# Surrogate-model predictions for real and hypothetical materials (not first-principles results)

Q: What does ML-r2SCAN give for amorphous Si77Mo23 oxynitride with 39% N (remark: a learned potential made the glass)?
A: The formation energy is -2.02 eV/atom.

Task: estimate the ML-r²SCAN+D3 result for a-Ge10Sb17S73 (at.%) (remark: a learned potential made the glass).
Answer: formation energy -0.13 eV/atom

Task: estimate the ML-r²SCAN+D3 result for a-Ga26Ge27As14S33 (at.%) (remark: a learned potential made the glass).
Answer: formation energy -0.30 eV/atom

Task: estimate the ML-r2SCAN result for a-(Al2O3)0.365(SiO2)0.54(Sc2O3)0.095 (remark: a learned potential made the glass).
Answer: formation energy -3.11 eV/atom

Q: What does ML-r²SCAN+D3 give for a-Ge21Te62S17 (at.%) (remark: a learned potential made the glass)?
A: The formation energy is -0.01 eV/atom.

Q: What does ML-r2SCAN give for amorphous Al83Si17 oxide (remark: a learned potential made the glass)?
A: The formation energy is -3.08 eV/atom.

Task: estimate the ML-r2SCAN result for a-(SiO2)0.71(Ta2O5)0.265(Al2O3)0.026 (remark: a learned potential made the glass).
Answer: formation energy -2.94 eV/atom

Q: What does ML-r²SCAN+D3 give for amorphous Ga17Al13Te70 (remark: a learned potential made the glass)?
A: The formation energy is -0.20 eV/atom.

Task: estimate the ML-r2SCAN result for a-Si0.62Y0.38O1.02N0.53 (remark: a learned potential made the glass).
Answer: formation energy -2.58 eV/atom

Q: What does ML-r2SCAN give for a-Si0.76Ti0.22Al0.02O1.1N0.59 (remark: a learned potential made the glass)?
A: The formation energy is -2.21 eV/atom.

Task: estimate the ML-r2SCAN result for a-(SiO2)0.698(Y2O3)0.163(TiO2)0.14 (remark: a learned potential made the glass).
Answer: formation energy -3.18 eV/atom

Task: estimate the ML-r²SCAN+D3 result for a-Ge9Te91 (at.%) (remark: a learned potential made the glass).
Answer: formation energy 0.10 eV/atom